Machine-learning estimates, not calculations

Compound & Method & Remark & Work of separation [J/m²] \\
\hline
I41/amd Sn(110) on R3c LiNbO3(11-20) & surrogate r²SCAN+rVV10 & this method failed a lab check: work of separation & 0.45 \\
P4/mmm FePt(001) on P41212 SiO2(100) & surrogate r²SCAN+rVV10 & this method failed a lab check: work of separation & 2.44 \\
Pd$_3$Sn (110) grown on SiO$_2$ (100) (P4$_1$2$_1$2) & surrogate r²SCAN+rVV10 & this method failed a lab check: work of separation & 1.93 \\
HfTe$_2$ (0001) grown on TiO (001) & surrogate r²SCAN+rVV10 & - & 1.08 \\
CdSnAs$_2$ (110) grown on cubic CdS (110) & surrogate r²SCAN+rVV10 & - & 1.15 \\
Ta$_2$GaC (0001) grown on ZrGeTe$_4$ (010) & surrogate r²SCAN+rVV10 & this method failed a lab check: work of separation & 2.07 \\
Co$_2$FeSi (100) grown on CuS (0001) & surrogate r²SCAN+rVV10 & - & 2.7 \\
P21/c Co2Al9(011) on Pm-3m YZn(110) & surrogate r²SCAN+rVV10 & - & 2.65 \\
Cmcm YGe3(010) on I4/mcm CsN3(100) & surrogate r²SCAN+rVV10 & this method failed a lab check: work of separation & 0.97 \\
P42/ncm AuBr(001) on R3m BaTiO3(11-20) & surrogate r²SCAN+rVV10 & - & 0.27 \\
KBr (100) grown on BaO$_2$ (001) & surrogate r²SCAN+rVV10 & - & 0.32 \\
Pnma CoB(110) on Cmcm Pd3Te2(010) & surrogate r²SCAN+rVV10 & - & 2.75 \\
YIr$_2$ (111) grown on HfS$_2$ (0001) & surrogate r²SCAN+rVV10 & this method failed a lab check: work of separation & 1.86 \\
P-31m Ta2N(11-2-1) on Fm-3m SrF2(111) & surrogate r²SCAN+rVV10 & this method failed a lab check: work of separation & 0.78 \\
LaCuO$_3$ (11$\bar{2}$0) grown on La$_2$TiO$_5$ (001) & surrogate r²SCAN+rVV10 & this method failed a lab check: work of separation & 1.79 \\
P43212 Y2Ge2O7(001) on I4/mmm SrO2(001) & surrogate r²SCAN+rVV10 & - & 0.77 \\